# Values estimated by a neural network for real and hypothetical materials (not calculations)

We ran ML-r2SCAN+U shifted to the HSE06 gap on F$_6$Ni$_2$Pt in P4$_2$/mnm and found that its estimated absorption edge offset above E$_g$ is 0.445 eV.